Output of a DFT surrogate for materials that may not exist (not first-principles results).

Calculations on glassy Y$_{0.57}$Al$_{0.43}$O$_{1.5}$ with ML-r²SCAN+rVV10 (remark: a learned potential made the glass) yield an average coordination number of the cations of 5.5.